Estimates, from a fitted model

# ML-estimated direct gap [eV]; ML-estimated bulk modulus B [GPa]; ML-estimated band gap [electron-volts]; ML-estimated room-temperature thermal conductivity [W/(m K)]
Y0.08Sc0.92N | 1.7 214 1.27 11.9
Ga1.21Fe0.79O3 | 3.1 201 2.43 7.8
Na3Ti3AuBr12Cl6 | 1.8 13.4 1.53 0.62
(TiH3NH3)3Bi2I9 | 1.6 13.2 0.95 1.24
In4SiGe4 | 0.71 56 0.59 5.4
SnS0.67Se0.33 | 1.1 36.3 1.02 1.10
Al2W3O12 | 5.4 49.8 4.72 5.1
Ge3P3Ir | 1.6 129 1.30 10.4